Properties predicted by machine learning for real and hypothetical materials

## Sn<sub>2</sub>AgCuLa (I-4m2)
ML-r²SCAN results
cohesive energy: 3.90 eV/atom